# Surrogate-model predictions for materials that may not exist

[ML-r²SCAN+rVV10] cadmium (0001)/Sr2PdO3 (001) interface (remark: this method failed a lab check): ideal work of separation (W_sep) = 0.67 J m⁻²
[ML-DFT (r2SCAN)] PdBe4Se4 [R3m]: modulus of rigidity (G) = 41.7 GPa
[ML-hybrid DFT (HSE06)] AgCoO8S2 [C2/m]: predicted band gap Eg = 1.09 eV
[ML-DFT (r2SCAN)] Cu2LiNdO4 [P4/mmm]: formation energy from the elements = -1.87 eV atom⁻¹